Estimates for ideal, clean interfaces

compound, theory, work per unit area to separate the interface into two free surfaces [J/m^2]
Fm-3m YP(100) on P-6m2 LiPd(10-10), ML-predicted r²SCAN+rVV10, 2.31